{"formula": "orthorhombic W2Cu4Pr2Sr2O13", "sg": "No. 19", "xc": "ML-r2SCAN meta-GGA", "remark": "4f levels left out", "estimated band gap [eV]": 1.63}
{"formula": "trigonal Nb2MnS4", "sg": "No. 164", "case": "(20-21) slab", "xc": "ML-r2SCAN+rVV10", "work function [eV]": 4.79}
{"formula": "monolayer PtS2 supported on Ir(111)", "xc": "ML-r2SCAN+rVV10", "unrelaxed work of separation [J/m²]": 1.78}
{"formula": "monoclinic FeLu3Si3", "sg": "No. 12", "case": "single Fe ↔ Si site swap, charge: 0", "xc": "ML-r2SCAN meta-GGA", "energy to exchange two nearby atoms [eV]": 1.94}
{"formula": "rhombohedral AgMg16Ba2", "sg": "No. 160", "xc": "ML-r2SCAN meta-GGA", "shear modulus [GPa]": 20.1}
{"formula": "melt-quenched amorphous AlLaOx (Al:La = 57:43)", "xc": "ML-r2SCAN+rVV10", "remark": "a learned potential made the glass", "density [g/cm³]": 4.74}
{"formula": "orthorhombic BiZrHf", "sg": "No. 62", "xc": "ML-r2SCAN meta-GGA", "bulk modulus [GPa]": 107}
{"formula": "Ni(111) on PbWO4(101) (scheelite structure)", "xc": "ML-r2SCAN+rVV10 with HSE06 band edges", "electron barrier [eV]": 1.97}
{"formula": "tetragonal PbCa3Se4", "sg": "No. 139", "case": "lead monovacancy, in the growth regime where the defect forms most readily", "xc": "ML-r2SCAN with HSE06 band edges", "remark": "further charges may be stable", "formation energy with Fermi level in mid gap [eV]": -0.45}
{"formula": "orthorhombic NiGe(001)/orthorhombic FeP2(101) interface", "xc": "ML-r2SCAN+rVV10 with HSE06 band edges", "remark": "this method failed a lab check", "electron barrier [eV]": 0.79}
{"formula": "orthorhombic Mo4VNb3", "sg": "No. 47", "xc": "ML-r2SCAN meta-GGA", "mean linear thermal expansion at 300 K [ppm/K]": 6.1}
{"formula": "amorphous Si61La36Zn3 oxide", "xc": "ML-r2SCAN+rVV10", "remark": "a learned potential made the glass", "density [g/cm³]": 4.10}
{"formula": "bilayer Cr2N", "xc": "ML-r2SCAN+rVV10", "remark": "this method failed a lab check", "work of separation [J/m²]": 0.424}
{"formula": "triclinic Cs2Zn5(HPO4)6·4H2O", "sg": "No. 2", "xc": "ML-r2SCAN+rVV10", "hole mass [m_e]": 18.4}
{"formula": "triclinic SnNi2Cu2Co2S10", "sg": "No. 2", "xc": "ML-r2SCAN meta-GGA", "remark": "without LO-TO splitting", "highest zone-center phonon frequency [cm⁻¹]": 393}
{"formula": "monolayer SnSe on Pt(111)", "xc": "ML-r2SCAN+rVV10 with HSE06 band edges", "remark": "this method failed a lab check", "electron barrier [eV]": 0.87}